Estimated by a model fitted to DFT

Q: What does surrogate hybrid DFT (HSE06) give for Feᵢ diffusion in ZnO (P6₃mc) (wurtzite, q=+2)?
A: The migration barrier is 0.89 eV.

Task: estimate the ML-hybrid DFT (HSE06) result for K at the Zr position paired with Se at the O position in HfZrO₄ (Pc) (chemically ordered alloy).
Answer: binding energy (positive if they attract) (K_Zr(-1) + Se_O(+4) → K_Zr–Se_O(+3)) 3.39 eV

Q: What does estimated hybrid DFT (HSE06) give for O at the Si position paired with a Si monovacancy in zinc-blende SiGe (chemically ordered alloy)?
A: The binding energy (positive if they attract) (between neutral defects) is 1.55 eV.

Q: What does estimated hybrid DFT (HSE06) give for As at the Al position paired with Mn at the Al position in wurtzite AlN?
A: The binding energy (positive if they attract) (As_Al(+2) + Mn_Al(0) → As_Al–Mn_Al(+2)) is 0.17 eV.

Q: What does estimated hybrid DFT (HSE06) give for Ag at the Be position paired with an O monovacancy in bromellite (BeO)?
A: The binding energy (positive if they attract) (Ag_Be(-1) + v_O(+1) → Ag_Be–v_O(0)) is 3.48 eV.

Q: What does ML-predicted hybrid DFT (HSE06) give for As at the C position paired with S at the Si position in 3C-SiC (F4̄3m)?
A: The binding energy (positive if they attract) (Fermi level at the conduction band's bottom) is 0.89 eV.

Q: What does estimated hybrid DFT (HSE06) give for Hf at the Zn position paired with Ta at the Zn position in sphalerite (ZnS) (remark: shallow levels aren't counted)?
A: The transition level above valence band (+2/+1) is 2.07 eV.

Q: What does ML-hybrid DFT (HSE06) give for S at the O position paired with Sr at the Ge position in α-quartz GeO₂ (P3₁21)?
A: The binding energy (positive if they attract) (Fermi level at the host's own trapped hole's level) is 3.41 eV.

Task: estimate the estimated hybrid DFT (HSE06) result for interstitial vanadium diffusion in Si₃N₄ (P6₃/m) (β-phase, q=+1).
Answer: migration barrier 0.64 eV

Task: estimate the ML-estimated hybrid DFT (HSE06) result for C at the In position paired with Sn at the In position in cubic In₂O₃ (remark: shallow levels aren't counted).
Answer: transition level above valence band (+2/+1) 2.46 eV

Q: What does estimated hybrid DFT (HSE06) give for Si at the O position paired with a Na interstitial defect in InGaZnO₄ (P2/m) (chemically ordered alloy)?
A: The binding energy (positive if they attract) (Fermi level at mid-gap) is -0.4 eV.

Task: estimate the ML-hybrid DFT (HSE06) result for In on Si's site next to interstitial N in HfSiO4 (I41/amd) (remark: shallow levels aren't counted).
Answer: transition level above valence band (+1/0) 2.32 eV

Task: estimate the ML-predicted hybrid DFT (HSE06) result for Pdᵢ diffusion in ZnSe (F4̄3m) (zinc-blende, q=+1).
Answer: migration barrier 0.22 eV

Task: estimate the estimated hybrid DFT (HSE06) result for a H interstitial defect paired with a Na interstitial defect in monoclinic ZrO₂ (P2₁/c).
Answer: binding energy (positive if they attract) (H_i(+1) + Na_i(+1) → H_i–Na_i(+2)) -0.04 eV

Q: What does ML-hybrid DFT (HSE06) give for In on Hf's site next to interstitial Na in monoclinic HfO2 (P21/c)?
A: The binding energy (positive if they attract) (In_Hf(0) + Na_i(+1) → In_Hf–Na_i(+1)) is 0.27 eV.

Q: What does surrogate hybrid DFT (HSE06) give for Pt at a substitutional site paired with a Fe interstitial defect in c-Si?
A: The binding energy (positive if they attract) (Pt_Si(0) + Fe_i(+1) → Pt_Si–Fe_i(+1)) is 0.71 eV.